CoMo$_{2}$Cl$_{10}$ [Cc] by ML-r2SCAN+U+rVV10 -> electron density of states mass 6.8 m_e
Sr$_{6}$SbAs$_{2}$P [P2$_{1}$/c] by ML-r2SCAN+rVV10 -> electron density of states mass 0.223 m_e
BaY$_{2}$Te$_{4}$ [Pnma] by ML-r2SCAN+rVV10 -> electron density of states mass 0.52 m_e
HfSi3S4O4 [Cc] by ML-r2SCAN meta-GGA -> electron density of states mass 3.7 m_e
Zn$_{3}$Ag$_{3}$Sb$_{2}$PSe$_{12}$ [I-4] by ML-r2SCAN+rVV10 -> electron density of states mass 0.75 m_e
Cs5SbO5 [C2] by ML-r2SCAN meta-GGA -> electron density of states mass 0.44 m_e
K2Na(NH2)3 [P42/m] by ML-r2SCAN meta-GGA -> electron density of states mass 0.50 m_e
RbLaHgSe$_{3}$ [Cmcm] by ML-r2SCAN+rVV10 -> electron density of states mass 0.266 m_e
LiScTeSe [P3m1] by ML-r2SCAN+rVV10 -> electron density of states mass 2.8 m_e
C$_{14}$H$_{12}$Br$_{4}$ [P-1] by ML-r2SCAN+rVV10 -> electron density of states mass 3.5 m_e
Sr3IrO6 [R-3] by ML-r2SCAN meta-GGA -> electron density of states mass 6.7 m_e
C$_{15}$H$_{20}$BrNO$_{3}$ [P2$_{1}$] by ML-r2SCAN+rVV10 -> electron density of states mass 7.8 m_e
C$_{13}$H$_{16}$Cl$_{2}$O$_{2}$ [Cc] by ML-r2SCAN+rVV10 -> electron density of states mass 8.5 m_e
Cs2Ni3SnF12 [P21/c] by ML-r2SCAN meta-GGA -> electron density of states mass 0.76 m_e
Ba2Mn2VO8 [P31m] by ML-r2SCAN+U -> electron density of states mass 6.8 m_e
SrSn$_{2}$Se$_{4}$ [Pnma] by ML-r2SCAN+rVV10 -> electron density of states mass 1.07 m_e